1. KGdTe2 (R-3m), at 300 K: ML-r²SCAN+rVV10 tunnelling percent of conductivity 2.4
2. CdFeON (Pca21), at 300 K: ML-r2SCAN tunnelling percent of conductivity 2.0
3. triple perovskite Ba₃CoNb₂O₉, T/K = 300: ML-r²SCAN+U tunnelling percent of conductivity 10.3
4. Ba3CaMnO6 (R-3c), at 300 K: ML-r²SCAN+U tunnelling percent of conductivity 6.0
5. MgCa2F6 (I4/mmm), at 300 K: ML-r2SCAN tunnelling percent of conductivity 18.6
6. cubic HfIrAs (F4̄3m), T/K = 300: ML-r2SCAN tunnelling percent of conductivity 0.4
7. orthorhombic LaNdO₃ (Pnma), T/K = 300: ML-r2SCAN tunnelling percent of conductivity 31.6
8. orthorhombic RbKPb₂F₆ (Amm2), T/K = 300: ML-r2SCAN tunnelling percent of conductivity 32.5